Task: estimate the ML-r²SCAN result for Rh6PtGa5 (C2/m).
Answer: quasi-static Q_LSPR (−ε_1/ε_2) at 633 nm 0.04